# Estimates from a network trained on simulations for real and hypothetical materials (not simulated directly)

We ran ML-r2SCAN on BaLaP2S8 in R32 (at 300 K) and found that its percent 4-phonon contribution to τ⁻¹ of heat-carrying phonons is 13.2. When NaPu(CO3)2 in Pmc21 (at 300 K) is calculated with ML-r2SCAN, the percent 4-phonon contribution to τ⁻¹ of heat-carrying phonons is 19.9. When O₂RbTm in R3̄m (T = 300 K) is calculated with ML-r2SCAN, the percent 4-phonon contribution to τ⁻¹ of heat-carrying phonons is 12.1. When AgGa₂LiO₄ in I4̄ (T = 300 K) is calculated with ML-r2SCAN+rVV10, the percent 4-phonon contribution to τ⁻¹ of heat-carrying phonons is 19.1. We ran ML-r2SCAN on La4O4Te2S in Amm2 (at 300 K) and found that its percent 4-phonon contribution to τ⁻¹ of heat-carrying phonons is 9.2. We ran ML-r2SCAN+rVV10 on Al₁₃S₂₁Tl₃ in Cm (T = 300 K) and found that its percent 4-phonon contribution to τ⁻¹ of heat-carrying phonons is 20.0. We ran ML-r2SCAN+U on CoCuO₅P in Pnma (T = 300 K) and found that its percent 4-phonon contribution to τ⁻¹ of heat-carrying phonons is 10.1. We ran ML-r2SCAN on AsH₂NaO₄ in Pna2₁ (T = 300 K) and found that its percent 4-phonon contribution to τ⁻¹ of heat-carrying phonons is 26.8. When AlB₆Ba₆O₁₈Y in R3̄ (T = 300 K) is calculated with ML-r2SCAN, the percent 4-phonon contribution to τ⁻¹ of heat-carrying phonons is 5.72. We ran ML-r2SCAN+rVV10 on CaSr₂Te₃ in P3̄m1 (T = 300 K) and found that its percent 4-phonon contribution to τ⁻¹ of heat-carrying phonons is 12.5. We ran ML-r2SCAN+rVV10 on AgSSe₂SrY in Cmcm (T = 300 K) and found that its percent 4-phonon contribution to τ⁻¹ of heat-carrying phonons is 12.1. We ran ML-r2SCAN on Ba₂O₅Sc₂ in Pnma (T = 300 K) and found that its percent 4-phonon contribution to τ⁻¹ of heat-carrying phonons is 6.1. When Ba₃Ca₂Ho₁₀Se₂₀ in C2/m (T = 300 K) is calculated with ML-r2SCAN, the percent 4-phonon contribution to τ⁻¹ of heat-carrying phonons is 7.5. We ran ML-r2SCAN on Cu2InAlSe4 in I-42m (at 300 K) and found that its percent 4-phonon contribution to τ⁻¹ of heat-carrying phonons is 17.5. When CaMn₃O₆Sr₂ in C2/m (T = 300 K) is calculated with ML-r2SCAN, the percent 4-phonon contribution to τ⁻¹ of heat-carrying phonons is 12.5. When Ba₂CaO₆U in P2₁/c (T = 300 K) is calculated with ML-r2SCAN, the percent 4-phonon contribution to τ⁻¹ of heat-carrying phonons is 16.0. When Al₂BeS₃Te in P1 (T = 300 K) is calculated with ML-r2SCAN, the percent 4-phonon contribution to τ⁻¹ of heat-carrying phonons is 4.41. When As₂Gd₃In₂N₃Te₃ in Pnma (T = 300 K) is calculated with ML-r2SCAN, the percent 4-phonon contribution to τ⁻¹ of heat-carrying phonons is 11.4. When CuH₄O₁₂Se₂Tb₂ in P2₁/c (T = 300 K) is calculated with ML-r2SCAN, the percent 4-phonon contribution to τ⁻¹ of heat-carrying phonons is 16.0. We ran ML-r2SCAN on Sr9PrRu2RhO16 in P1 (at 300 K) and found that its percent 4-phonon contribution to τ⁻¹ of heat-carrying phonons is 6.1. We ran ML-r2SCAN on K4Sc3US8 in R-3m (at 300 K) and found that its percent 4-phonon contribution to τ⁻¹ of heat-carrying phonons is 8.2. When Al₃BCrN₆Y in Pmmn (T = 300 K) is calculated with ML-r2SCAN, the percent 4-phonon contribution to τ⁻¹ of heat-carrying phonons is 3.40. When BiCo₆Cr₄O₂₀Sm in Cm (T = 300 K) is calculated with ML-r2SCAN+U, the percent 4-phonon contribution to τ⁻¹ of heat-carrying phonons is 4.20. We ran ML-r2SCAN+rVV10 on C₃SnTe in P2₁/c (T = 300 K) and found that its percent 4-phonon contribution to τ⁻¹ of heat-carrying phonons is 12.2. We ran ML-r2SCAN on holmium gallium garnet (Ga₅Ho₃O₁₂) (T = 300 K) and found that its percent 4-phonon contribution to τ⁻¹ of heat-carrying phonons is 3.47. When CrGa₃O₆ in Pc (T = 300 K) is calculated with ML-r2SCAN+U, the percent 4-phonon contribution to τ⁻¹ of heat-carrying phonons is 3.85. When CdMg₂S₂Se in Cmc2₁ (T = 300 K) is calculated with ML-r2SCAN, the percent 4-phonon contribution to τ⁻¹ of heat-carrying phonons is 12.5. When Hg₂Se₅ in I4₁ (T = 300 K) is calculated with ML-r2SCAN+rVV10, the percent 4-phonon contribution to τ⁻¹ of heat-carrying phonons is 23.5. We ran ML-r2SCAN on MgSrS2 in Cm (at 300 K) and found that its percent 4-phonon contribution to τ⁻¹ of heat-carrying phonons is 8.6. We ran ML-r2SCAN on Mg₂O₄Si in C222₁ (T = 300 K) and found that its percent 4-phonon contribution to τ⁻¹ of heat-carrying phonons is 6.8. We ran ML-r2SCAN on B₂K₂O₇U in Pmma (T = 300 K) and found that its percent 4-phonon contribution to τ⁻¹ of heat-carrying phonons is 31.5. We ran ML-r2SCAN on KBaTiTaO6 in R3m (at 300 K) and found that its percent 4-phonon contribution to τ⁻¹ of heat-carrying phonons is 8.8.